Machine-learning estimates (not simulated directly).

According to ML-r2SCAN+rVV10, β-PbF$_{2}$(110) on cubic RbAu(110) has an interface dipole potential step ΔV of 0.5 eV. At the ML-r2SCAN shifted to the HSE06 gap level, Al$_{8}$La$_{7}$O$_{24}$Y (space group Pm$\bar{3}$m) shows a predicted E$_{onset}$ − E$_{g}$ of 0.64 eV. At the ML-r2SCAN+rVV10 level, a-Hf$_{0.94}$H$_{0.06}$ (density 3.221 g/cm³) (remark: a learned potential made the glass) shows an average bond length of 2.58 angstrom. At the ML-r²SCAN level, MgNiPt$_{2}$ (space group R$\bar{3}$m) shows a minimum unscreened ħω_p over polarizations of 3.9 eV.